Output of a DFT surrogate for materials that may not exist (not first-principles results)

ML-r2SCAN+rVV10 gives melt-quenched amorphous TaHfLaOx (Ta:Hf:La = 39:36:25) (remark: a learned potential made the glass) a mass per unit volume of 8.04 g/cm³.
ML-r2SCAN predicts that a-W–Ti–Ta–P (50 at.% W, 17 at.% Ti, 3 at.% Ta and 30 at.% P) (remark: a learned potential made the glass) has a mass per unit volume of 12.52 g/cm³.